| Crystal | Space group | Method | Result |
|---|---|---|---|
| monoclinic Au1 Ge2 Sr2 | No. 12 | ML-r2SCAN | interband ε_2 at 5 eV 6.21 |
| hexagonal Au1 Mg3 Pd1 Sc3 | No. 174 | ML-r2SCAN | L* 81.7 |